None of the values below was calculated or measured; each is a machine-learned estimate of what the named method would yield. Some random noise has been added.

If you need the complex binding energy (positive = bound) for neutral pair from neutral constituents for a pair made of an arsenic dopant on a phosphorus site and a hafnium interstitial defect in 3C-GaP, ML-estimated HSE06 gives -0.02 eV.
Result for an Al<sub>Ga</sub>-Nb<sub>In</sub> pair in CuAu-type InGaAs<sub>2</sub> (ordered alloy), ML-estimated HSE06 level, binding energy (positive if they attract) (between neutral defects): about 0.2 eV.
For V_S-Al_Mo in molybdenite (molybdenum(IV) sulfide) (#194), ML-estimated HSE06 gives the Eb (neutral pair from neutral constituents, positive = bound) as about 1.8 eV.
The predicted E_b (neutral defects, isolated defects minus complex) for a complex of substitutional vanadium on the Sc site and substitutional Si on the Sc site in C-type Sc₂O₃, using ML-estimated HSE06, is about -0.03 eV.
Result for the $\mathrm{Se_{O}}$-$\mathrm{Au_{i}}$ associate in A-La$_{2}$O$_{3}$, ML-estimated HSE06 level, binding energy (positive if they attract) (between neutral defects): 0.6 eV.
Turning to a Li–Te defect pair (Li<sub>i</sub>–Te<sub>O</sub>) in cubic Sc<sub>2</sub>O<sub>3</sub> (No. 206), the ML-estimated HSE06 binding energy (positive if they attract) (between neutral defects) amounts to about -0.2 eV.
Q: What is the ML-estimated HSE06 binding energy (positive if bound) for neutral defects for the complex formed by silicon-site palladium and an interstitial boron atom in β-Si3N4? A: 9.31 eV.
For a defect pair of a substitutional antimony impurity at the tellurium site and an interstitial molybdenum atom in zinc telluride, the ML-estimated HSE06 complex binding energy (neutral defects, positive means attraction) is 2.0 eV.
In ML-estimated HSE06, the binding energy of the complex (energy cost of separating the pair) for neutral defects associated with a Ni atom occupying a Ca lattice site adjacent to an interstitial Pt atom in cubic CaF₂ is about 3.7 eV.
Property: Eb (positive means attraction) for neutral pair from neutral constituents; system: Sb_Cu-W_Cu in dicopper oxide (Cu₂O) (No. 224); ML-estimated HSE06 value: 2.15 eV.
Property: E_b (positive means attraction) for neutral defects; system: the (W_i + Al_Zr) complex in monoclinic ordered Hf0.5Zr0.5O2 (Pc, modeled as an ordered alloy); ML-estimated HSE06 value: 6.0 eV.
ML-estimated HSE06 puts the complex binding energy (neutral pair from neutral constituents, isolated defects minus complex) for Sr on Al's site next to interstitial Ru in rhombohedral LaAlO3 (R-3c) at 4.64 eV.
For a system consisting of the H_i–Ru_i pair in cubic BAs (F-43m, no. 216), the ML-estimated HSE06 association energy (positive = bound) for neutral pair from neutral constituents is 1.73 eV.
With exchange and correlation described by ML-estimated HSE06, the pair binding energy for neutral pair from neutral constituents (> 0 is attractive) for a substitutional Ca impurity at the Ga site adjacent to a substitutional Sr impurity at the Ga site (CaGa–SrGa) in GaAs is 0.29 eV.
System: a vacancy of Ga next to As on O's site in InGaZnO4 (P2/m, an ordered alloy); functional: ML-estimated HSE06; pair binding energy (neutral pair from neutral constituents, positive means attraction): 5.6 eV.
If you need the binding energy (positive if they attract) (between neutral defects) for Ba on Ga's site next to Cl on N's site in wurtzite GaN (P63mc), ML-estimated HSE06 gives 3.3 eV.
